1. Mg2NbN3 (C2/c), Ni on Mg's site: ML-HSE06 (remark: further charges may be stable) (+/0) donor level above the valence band 0.26 eV
2. MgN$_2$Zr (I4$_1$/amd), O on the N site: ML-r²SCAN with HSE06 band edges (remark: further charges may be stable) (+/0) donor level above the valence band 1.58 eV
3. BeLiN (P2$_1$/c), O on the N site: ML-r²SCAN with HSE06 band edges (remark: further charges may be stable) (+/0) donor level above the valence band 3.47 eV
4. Si (Fd-3m), substitutional Pt impurity: ML-DD-RSH-CAM (remark: further charges may be stable) (+/0) donor level above the valence band 0.31 eV